Throughout this document, values are a machine-learned model's estimates of what the named functional would produce, not calculations or measurements. Some random noise has been added.

Checked the estimated HSE06 binding energy (energy released on pairing) for neutral pair from neutral constituents for the tantalum–vacancy complex (Ta_Zn–V_In) in InGaZnO4 (P2/m, an ordered alloy) and got 4.75 eV.
The predicted binding energy Eb (neutral pair from neutral constituents, isolated defects minus complex) for a defect pair of a Cl-for-F substitution and a Sc interstitial in fluorite CaF₂, using estimated HSE06, is about -0.2 eV.
Estimated HSE06 | the Niᵢ–Br_O pair in cubic scandium oxide (No. 206) | binding energy (positive if they attract) (between neutral defects) | about -0.11 eV
For a system consisting of the Bi_{As}-Bi_{As} associate in B3 aluminum arsenide, the estimated HSE06 association energy for neutral pair from neutral constituents (isolated defects minus complex) is about 0.0 eV.
Going by estimated HSE06, the complex binding energy (positive means attraction) for neutral defects for Ag<sub>Ge</sub>–Sb<sub>O</sub> in rutile GeO<sub>2</sub> should be 3.6 eV.
